At the ML-r2SCAN+rVV10 with HSE06 band edges level, Fm-3m Pt(111) on P-1 HfZrO4(101) [baddeleyite (-101)] (remark: this method failed a lab check) shows a barrier height Φ_Bn of 2.70 eV.
According to ML-r2SCAN+rVV10 with HSE06 band edges, an orthorhombic RuB2(110) contact to orthorhombic NaAlF4(010) (remark: this method failed a lab check) has a barrier height Φ_Bn of 4.37 eV.
According to ML-r2SCAN+rVV10 with HSE06 band edges, a hexagonal Nb4AlC3(0001) contact to orthorhombic FeP2(101) (remark: this method failed a lab check) has a barrier height Φ_Bn of 0.69 eV.
At the ML-r2SCAN+rVV10 with HSE06 band edges level, a hexagonal Mo2GaC(0001) contact to trigonal CaCd2P2(10-11), coincidence cell 3 (remark: this method failed a lab check) shows a barrier height Φ_Bn of 0.34 eV.
At the ML-r2SCAN+rVV10 with HSE06 band edges level, Pm-3m MgPd(111) on F-43m BP(110) (remark: this method failed a lab check) shows a barrier height Φ_Bn of 1.30 eV.
According to ML-r2SCAN+rVV10 with HSE06 band edges, a cubic CoS2(100) contact to rhombohedral Al2O3(0001) (remark: this method failed a lab check) has a barrier height Φ_Bn of 5.55 eV.
According to ML-r2SCAN+rVV10 with HSE06 band edges, an orthorhombic Ni2Si(001) contact to orthorhombic GeF2(101) (remark: this method failed a lab check) has a barrier height Φ_Bn of 2.59 eV.
According to ML-r2SCAN+rVV10 with HSE06 band edges, an orthorhombic Ni2Si(100) contact to monoclinic SrGa4O7(100) (remark: this method failed a lab check) has a barrier height Φ_Bn of 1.36 eV.
At the ML-r2SCAN+rVV10 with HSE06 band edges level, a monoclinic MoO2(010) contact to cubic BN(111)B, coincidence cell 2 (remark: this method failed a lab check) shows a barrier height Φ_Bn of 4.38 eV.
According to ML-r2SCAN+rVV10 with HSE06 band edges, a cubic TiN(100) contact to cubic ScAuSn(110) (remark: this method failed a lab check) has a barrier height Φ_Bn of 0.37 eV.
According to ML-r2SCAN+rVV10 with HSE06 band edges, an orthorhombic CoB(001) contact to trigonal Mg3Sb2(0001) (remark: this method failed a lab check) has a barrier height Φ_Bn of 0.15 eV.
According to ML-r2SCAN+rVV10 with HSE06 band edges, a cubic TiN(100) contact to orthorhombic SrBi2Ta2O9(100) (remark: this method failed a lab check) has a barrier height Φ_Bn of 0.65 eV.